## YSc5Cu8Si4Au2 in P42/mnm
ML-r²SCAN results
shear modulus: 67 GPa

## monoclinic Co2Al9(001)/B27-TiB(001)
ML-r2SCAN+rVV10 results
remark: this method failed a lab check
work of separation: 3.93 J/m²